formula & space group & functional & remark & result \\
\hline
AgRu$_3$ & P2$_1$/m, monoclinic & ML-r2SCAN & - & formation energy 0.1 eV/atom \\
Pm-3m KMgF3(100) on Ia-3 Dy2O3(110) & - & ML-r2SCAN+rVV10 & this method failed a lab check & work of separation 1.4 J/m² \\
Sn4As3 on GaAs(110) & - & ML-r2SCAN with HSE06 band edges & this method failed a lab check & electron barrier 0.7 eV \\
Rh$_6$SbTa & P4/mmm, tetragonal & ML-r2SCAN & - & predicted band gap 0.0 eV \\
B$_6$FeLi$_2$MgP$_{12}$Re$_2$ & Cmc2$_1$, orthorhombic & ML-HSE06 & - & formation energy -0.4 eV/atom \\
Cl$_{18}$GdKNb$_6$ & R3, rhombohedral & ML-r2SCAN & - & electronic permittivity by r2SCAN 4.6 \\
amorphous Ge55Ta28Mg17 oxide & - & ML-r2SCAN & a learned potential made the glass & predicted gap with tail states 3.7 eV \\
orthorhombic RuP$_2$ (010) on top of orthorhombic AlInN$_2$ (010) [wurtzite (10-10)] & - & ML-r2SCAN+rVV10 with HSE06 band edges & - & valence offset (film less substrate) 1.1 eV \\